glassy In2O3–SnO2–SiO2 (30.7 mol% In2O3, 44.4 mol% SnO2, 24.8 mol% SiO2); ML-r²SCAN+rVV10 (remark: a learned potential made the glass); volumetric mass density: 5.95 g/cm³